formula; symmetry; method; plasma frequency ωp [eV]
La3Ga8Al3; Immm, No. 71; ML-r2SCAN meta-GGA; 3.73
TiPdPtGa; I-4m2; ML-r2SCAN meta-GGA; 2.00
TiFePtGa; P4/mmm; ML-r2SCAN meta-GGA; 3.59
La2NbIr4Sn3; P-4m2, No. 115; ML-r2SCAN meta-GGA; 2.32
MgTi3GaAg; Fm-3m, No. 225; ML-r2SCAN meta-GGA; 2.23
Ba4Mn8Cu2SnIr6Pd11; R-3m, No. 166; ML-r2SCAN meta-GGA; 2.27
Si2IrTe4; C2/m, No. 12; ML-r2SCAN meta-GGA; 2.57
HfMn2Ir3; P4/mmm, No. 123; ML-r2SCAN meta-GGA; 3.78